Task: estimate the ML-HSE06 hybrid DFT result for trigonal KSc3Zr2N6 (P-3m1).
Answer: estimated band gap 1.74 eV

Q: What does ML-r2SCAN meta-GGA give for monoclinic Cs3VZn2I4O16 (Pc) (remark: without LO-TO splitting)?
A: The highest zone-center phonon frequency is 870 cm⁻¹.

Task: estimate the ML-r2SCAN meta-GGA result for tetragonal LiSr2Cu2(116) surface (P42/mmc).
Answer: work function 2.68 eV

Task: estimate the ML-HSE06 hybrid DFT result for triclinic Mg5SrSb4 (P1).
Answer: estimated band gap 1.21 eV